| Compound | Functional | Spacing [Å] |
|---|---|---|
| film of Ni (111) on monoclinic tungsten trioxide-structured WO3 (001) | ML-r²SCAN+rVV10 | 1.44 |
| film of Ba (110) on lithiophosphate-structured Li3PO4 (110) | ML-r²SCAN+rVV10 | 2.44 |
| film of CuPd (110) on TaN-terminated TaN (0001) (ε-TaN type) | ML-r²SCAN+rVV10 | 2.03 |
| film of Pt3Sn (111) on litharge-structured PbO (001) | ML-r²SCAN+rVV10 | 2.63 |
| film of Bi (0001) on fluorite-structured BaF2 (110) | ML-r²SCAN+rVV10 | 3.37 |
| film of Pb (001) on β-YF3-structured YF3 (010) | ML-r²SCAN+rVV10 | 3.04 |
| film of Rh (111) on Ta-terminated TaN (0001) (ε-TaN type) | ML-r²SCAN+rVV10 | 2.07 |
| film of TiN (001) on zircon-structured ScPO4 (100) | ML-r²SCAN+rVV10 | 2.10 |
| NiAl(110) on WSi2(001) (molybdenum disilicide structure) | ML-r²SCAN+rVV10 | 1.87 |
| film of Os (0001) on orthorhombic perovskite-structured LaScO3 (010) | ML-r²SCAN+rVV10 | 2.14 |
| film of Cu (001) on scheelite-structured BaWO4 (101) | ML-r²SCAN+rVV10 | 2.29 |
| film of Au (111) on rutile-structured MgF2 (100) | ML-r²SCAN+rVV10 | 2.86 |
| film of Ru (0001) on orthorhombic perovskite-structured LaScO3 (100) | ML-r²SCAN+rVV10 | 1.73 |
| CoAl(110) on RuB2(110) (ruthenium diboride structure) | ML-r²SCAN+rVV10 | 1.66 |
| film of CuAu (101) on tugarinovite-structured MoO2 (−101) | ML-r²SCAN+rVV10 | 1.92 |
| film of Ni (111) on MoSi-terminated A15-structured Mo3Si (001) | ML-r²SCAN+rVV10 | 1.77 |
| film of NiAl (110) on anti-anatase-structured Mo2N (101) | ML-r²SCAN+rVV10 | 1.71 |
| film of TiN (001) on C40-structured NbSi2 (0001) | ML-r²SCAN+rVV10 | 2.19 |
| film of Cr (110) on bismite-structured Bi2O3 (010) | ML-r²SCAN+rVV10 | 1.23 |
| Pd(001) on TiC(001) (rock salt structure) | ML-r²SCAN+rVV10 | 1.87 |
| film of In (101) on scheelite-structured LiYF4 (112) | ML-r²SCAN+rVV10 | 2.59 |
| Co(0001) on La2O3(0001) (A-type sesquioxide structure) | ML-r²SCAN+rVV10 | 1.71 |
| film of Pb (001) on ruthenium diboride-structured OsB2 (210) | ML-r²SCAN+rVV10 | 1.58 |
| Cu(111) on NbC(001) (rock salt structure) | ML-r²SCAN+rVV10 | 2.18 |
| Pb(111) on ReO3(110) (rhenium trioxide structure) | ML-r²SCAN+rVV10 | 2.05 |
| film of Pb (111) on B-terminated CuAl2-structured W2B (001) | ML-r²SCAN+rVV10 | 2.10 |
| film of V (110) on α-MoB-structured WB (110) | ML-r²SCAN+rVV10 | 1.55 |
| film of Tl (0001) on MnP-structured PtSi (210) | ML-r²SCAN+rVV10 | 1.99 |
| film of Cu (111) on FeSi-structured RhSi (110) | ML-r²SCAN+rVV10 | 1.60 |
| film of TiN (001) on rutile-structured SnO2 (110) | ML-r²SCAN+rVV10 | 1.94 |
| film of CuAu (101) on Sr-terminated orthorhombic perovskite-structured SrSnO3 (010) | ML-r²SCAN+rVV10 | 2.52 |
| film of Mo (110) on Fe2P-structured Pd2Si (0001) | ML-r²SCAN+rVV10 | 2.04 |